Machine-learning estimates, not calculations

Pd7Se2(10-1) [P21/c]/LiCl(100) [Fm-3m] / estimated r2SCAN+rVV10 (remark: this method failed a lab check: work of separation) / ideal work of separation (W_sep): 0.54 J/m2
Ti2O(01-11) [P-3m1]/TlBiTe2(01-12) [R-3m] / estimated r2SCAN+rVV10 (remark: this method failed a lab check: work of separation) / ideal work of separation (W_sep): 1.54 J/m2